{"compound": "cubic Sr2PF", "space_group": "Fd-3m", "system": "F–P antisite pair, charge: 0", "method": "ML-r2SCAN", "energy to exchange two nearby atoms [eV]": 2.09}
{"compound": "HfSn/GaN(10-10) Schottky junction", "method": "ML-r²SCAN with HSE06 band edges", "remark": "this method failed a lab check", "electron barrier [eV]": 0.50}
{"compound": "cubic Ca6HfO8", "space_group": "Fm-3m", "method": "ML-r2SCAN", "hole mass [m_e]": 2.95}
{"compound": "Al31.2Hf7.3O61.5 glass", "method": "ML-r²SCAN+rVV10", "remark": "a learned potential made the glass", "density [g/cm³]": 4.73}
{"compound": "AgZnGaF6", "space_group": "P-31c", "system": "at 300 K", "method": "ML-r2SCAN", "isotopically pure lattice thermal conductivity [W/(m K)]": 1.61}
{"compound": "(110) tetragonal HgBeSe2 surface", "space_group": "I-42d", "method": "ML-r²SCAN+D4", "ionization energy [eV]": 5.93}
{"compound": "monoclinic CoSc3O6", "space_group": "P21/m", "system": "Sc–Co antisite pair, charge: 0", "method": "ML-r2SCAN", "energy to exchange two nearby atoms [eV]": 0.93}
{"compound": "monoclinic Sn4WO5", "space_group": "P21/c", "method": "ML-r²SCAN+rVV10", "formation energy [eV/atom]": -1.45}
{"compound": "NiTiO3(10-11) (R-3)/CuGaSe2(101) (I-42d) stack", "method": "ML-r²SCAN+rVV10 with HSE06 band edges", "valence offset (film less substrate) [eV]": -2.30}
{"compound": "Sr3ZnNiO6", "space_group": "R-3c", "method": "ML-HSE06, on the structure from r²SCAN+U", "electronic permittivity": 4.60}
{"compound": "Mo(110) on TiSi2(010) (C49 structure)", "method": "ML-r²SCAN+rVV10", "remark": "this method failed a lab check", "work of separation [J/m²]": 4.33}
{"compound": "rhombohedral In2(CN2)3", "space_group": "R-3c", "system": "V_N", "method": "ML-HSE06", "remark": "further charges may be stable", "transition level above valence band (0/-1) [eV]": 3.17}
{"compound": "NbCrN/AlN(000-1) Schottky junction", "method": "ML-r²SCAN with HSE06 band edges", "remark": "this method failed a lab check", "electron barrier [eV]": 2.45}
{"compound": "hexagonal MgRu6As4", "space_group": "P-6m2", "system": "neutral V_Ru, Ru-rich regime", "method": "ML-r2SCAN", "formation energy [eV]": 0.35}
{"compound": "triclinic C10H10Cl2N2Si", "space_group": "P-1", "method": "ML-r²SCAN+rVV10", "mean electron effective mass [m_e]": 5.6}
{"compound": "SrBiF6", "space_group": "R-3m", "method": "ML-HSE06", "estimated band gap [eV]": 0.19}